Calculated results with some random noise added

Y replacing Hf paired with Sr replacing Hf (Y_Hf–Sr_Hf) in monoclinic hafnium oxide was studied in approximate HSE06 (remark: the host may rearrange around Sr_Hf–Y_Hf(-1)), where its trap level Et − Ev (1−/3−) equals 1.31 eV.